A fitted model's guesses for real and hypothetical materials (not first-principles results)

Ti-terminated Ti2AlN (0001)–osmium (0001) interface; ML-r2SCAN+rVV10 (remark: this method failed a lab check); ideal work of separation 6.34 J/m2
Tl(0001) on Pd2Si(10−11) (Fe2P structure); ML-r2SCAN+rVV10 (remark: this method failed a lab check); ideal work of separation 1.56 J/m2
lithium niobate (11−20)–AgMg (110) interface; ML-r2SCAN+rVV10 (remark: this method failed a lab check); ideal work of separation 1.07 J/m2
tantalum disilicide (11−21)–chromium (110) interface; ML-r2SCAN+rVV10 (remark: this method failed a lab check); ideal work of separation 4.13 J/m2
dinickel silicide (101)–tin (100) interface; ML-r2SCAN+rVV10 (remark: this method failed a lab check); ideal work of separation 2.17 J/m2
lithium niobate (11−20)–copper (111) interface; ML-r2SCAN+rVV10 (remark: this method failed a lab check); ideal work of separation 0.87 J/m2
vanadium monoboride (101)–iridium (111) interface; ML-r2SCAN+rVV10 (remark: this method failed a lab check); ideal work of separation 5.01 J/m2
tantalum carbide (001)–niobium (110) interface; ML-r2SCAN+rVV10 (remark: this method failed a lab check); ideal work of separation 3.67 J/m2
Cu(111) on RhSi(110) (FeSi structure); ML-r2SCAN+rVV10 (remark: this method failed a lab check); ideal work of separation 2.98 J/m2
strontium orthotitanate (001)–cobalt (0001) interface; ML-r2SCAN+rVV10 (remark: this method failed a lab check); ideal work of separation 1.11 J/m2
Al-terminated aluminum diboride (0001)–sodium (110) interface; ML-r2SCAN+rVV10 (remark: this method failed a lab check); ideal work of separation 1.35 J/m2
Fe(110) on Si-ended Mo3Si(110) (A15 structure); ML-r2SCAN+rVV10 (remark: this method failed a lab check); ideal work of separation 4.09 J/m2
nickel monosilicide (210)–Pt3Sn (111) interface; ML-r2SCAN+rVV10 (remark: this method failed a lab check); ideal work of separation 3.21 J/m2
Ti-terminated Ti2SC (0001)–iridium (111) interface; ML-r2SCAN+rVV10 (remark: this method failed a lab check); ideal work of separation 6.02 J/m2
bismuth oxide (−101)–gold (001) interface; ML-r2SCAN+rVV10 (remark: this method failed a lab check); ideal work of separation 0.71 J/m2
magnesium titanate (10−14)–rhenium (0001) interface; ML-r2SCAN+rVV10 (remark: this method failed a lab check); ideal work of separation 1.40 J/m2
diniobium carbide (01−11)–potassium (110) interface; ML-r2SCAN+rVV10 (remark: this method failed a lab check); ideal work of separation 0.87 J/m2
Mg(0001) on IrO2(110) (rutile structure); ML-r2SCAN+rVV10 (remark: this method failed a lab check); ideal work of separation 3.84 J/m2
yttrium monosilicide (111)–iridium (001) interface; ML-r2SCAN+rVV10 (remark: this method failed a lab check); ideal work of separation 4.53 J/m2
K-terminated potassium magnesium fluoride (001)–osmium (0001) interface; ML-r2SCAN+rVV10 (remark: this method failed a lab check); ideal work of separation 0.33 J/m2
N-terminated ε-TaN-structured tantalum nitride (11−21)–palladium (001) interface; ML-r2SCAN+rVV10 (remark: this method failed a lab check); ideal work of separation 3.25 J/m2
Cu(001) on Al-ended Ti2AlC(0001) (211 MAX structure); ML-r2SCAN+rVV10 (remark: this method failed a lab check); ideal work of separation 3.42 J/m2
yttrium fluoride (111)–beryllium (0001) interface; ML-r2SCAN+rVV10 (remark: this method failed a lab check); ideal work of separation 0.51 J/m2
Os(0001) on SiC(11−20) (4H structure); ML-r2SCAN+rVV10 (remark: this method failed a lab check); ideal work of separation 3.54 J/m2